Surrogate-model predictions for possibly hypothetical materials:

[ML-r²SCAN with HSE06 band edges] yavapaiite-type BaHf(PO4)2, nitrogen atom occupying an oxygen lattice site, in the growth limit that most favours this defect (remark: further charges may be stable): formation energy with Fermi level in mid gap = 1.55 eV
[an ML model of the study of a defect (r²SCAN, against HSE06's band edges)] ordered In0.5Al0.5N in Pmc21, strontium atom occupying an aluminum lattice site (remark: further charges may be stable): defect's formation energy in mid-gap, under the growth that favours it = 3.60 eV
[ML-r²SCAN with HSE06 band edges] LaCuSe2 in P21/c, magnesium atom occupying a lanthanum lattice site, in the growth limit that most favours this defect (remark: further charges may be stable): formation energy with Fermi level in mid gap = 0.73 eV
[ML-r²SCAN with HSE06 band edges] TiGeO4 in P21212, vacant titanium site, in the growth limit that most favours this defect (remark: further charges may be stable): formation energy with Fermi level in mid gap = 5.45 eV